Surrogate-model predictions

formula & space group & system & theory & remark & result \\
\hline
wurtzite AlN & P63mc & 1NN complex of Zr at a site normally held by Al with Nb substituting for Al & ML-estimated HSE06 & shallow levels aren't counted & 0/-1 thermodynamic level (from VBM) 4.85 eV \\
ferroelectric orthorhombic HfO2 & - & Ca_Hf-Co_i complex & estimated HSE06 & shallow levels aren't counted & ε(+2/+1) above the valence band maximum 0.48 eV \\